# Values estimated by a neural network for known or invented materials

crystal	space group	case	functional	remark	result
C<sub>7</sub>H<sub>4</sub>O<sub>2</sub>BrF	P-1, #2	-	ML-r2SCAN+rVV10	-	electron effective mass 5.1 m_e
amorphous Ca66Ta28W6	-	-	ML-r2SCAN	a learned potential made the glass	density 4.17 g/cm³
F-43m GaP(110) on P-3m1 ZrS2(0001)	-	-	ML-r2SCAN+rVV10	this method failed a lab check	work of separation 0.23 J/m²
Sc<sub>6</sub>TiS<sub>8</sub>	Fm-3m, #225	-	ML-r2SCAN	-	mean linear thermal expansion at 300 K 11.7 ppm/K
C12Li11Cl3O2	P-1	-	ML-HSE06	-	predicted band gap 2.17 eV
Y4ZnS7	Cm	-	ML-r2SCAN	-	hole mass 0.84 m_e
Sb<sub>14</sub>Mo<sub>5</sub>O<sub>36</sub>	C2, #5	-	ML-r2SCAN	-	electron effective mass 9.4 m_e
Mg<sub>2</sub>Cd<sub>3</sub>O<sub>8</sub>	C2/m, #12	(110) surface, from the bulk band edges	ML-HSE06	-	ionization potential 6.22 eV